ML-r2SCAN+D3 gives melt-quenched amorphous S-As (44 at.% As, balance S) (remark: a learned potential made the glass) a predicted E_g excluding tail states of 2.04 eV.

ML-DFT-HSE06 gives melt-quenched amorphous Se-Sb-Al-As (34 at.% Sb, 13 at.% Al and 10 at.% As, balance Se) (remark: a learned potential made the glass) a predicted E_g excluding tail states of 1.81 eV.

ML-DFT-HSE06 predicts that melt-quenched amorphous Se-Si-S (34 at.% Si and 11 at.% S, balance Se) (remark: a learned potential made the glass) has a predicted E_g excluding tail states of 3.07 eV.

ML-DFT-r2SCAN gives amorphous Si48Ta29Y23 oxynitride with 21% N (remark: a learned potential made the glass) a predicted bandgap energy with band tails included of 3.04 eV.

ML-DFT-HSE06 gives amorphous Si87Sr13 oxynitride with 29% N (remark: a learned potential made the glass) a predicted bandgap energy with band tails included of 4.44 eV.

ML-DFT-HSE06 gives amorphous As89Y11 oxide (remark: a learned potential made the glass) a predicted bandgap energy with band tails included of 4.43 eV.

ML-DFT-HSE06 predicts that melt-quenched amorphous Te-Se-As-Si (29 at.% Se, 21 at.% As and 11 at.% Si, balance Te) (remark: a learned potential made the glass) has a predicted E_g excluding tail states of 1.76 eV.

ML-DFT-r2SCAN predicts that melt-quenched amorphous LaSiYON (18.4 at.% La, 16.4 at.% Si, 5.2 at.% Y, 43.1 at.% O and 16.8 at.% N) (remark: a learned potential made the glass) has a predicted bandgap energy with band tails included of 3.18 eV.

ML-DFT-HSE06 predicts that melt-quenched amorphous S-Ge (34 at.% Ge, balance S) (remark: a learned potential made the glass) has a predicted E_g excluding tail states of 2.97 eV.

ML-r2SCAN+D3 predicts that melt-quenched amorphous S-Ge-Ga (16 at.% Ge and 13 at.% Ga, balance S) (remark: a learned potential made the glass) has a predicted E_g excluding tail states of 2.03 eV.

ML-DFT-HSE06 predicts that amorphous Al41Ta40As11Mg8 oxide (remark: a learned potential made the glass) has a predicted bandgap energy with band tails included of 4.85 eV.

ML-r2SCAN+D3 predicts that amorphous As48Sb6Se30S16 (remark: a learned potential made the glass) has a predicted E_g excluding tail states of 1.62 eV.

ML-DFT-HSE06 gives a-Ga₉Si (remark: a learned potential made the glass) a predicted E_g excluding tail states of 2.04 eV.

ML-DFT-HSE06 gives amorphous Si14S86 (remark: a learned potential made the glass) a predicted E_g excluding tail states of 3.45 eV.

ML-DFT-HSE06 predicts that melt-quenched amorphous lanthanum silicon strontium titanium oxide (La₀.₆₅Si₀.₂Sr₀.₁₂Ti₀.₀₃O₁.₅₅₅) (remark: a learned potential made the glass) has a predicted bandgap energy with band tails included of 5.04 eV.

ML-r2SCAN+D3 gives melt-quenched amorphous Te-S-Ge-Sb (20 at.% S, 17 at.% Ge and 15 at.% Sb, balance Te) (remark: a learned potential made the glass) a predicted E_g excluding tail states of 1.17 eV.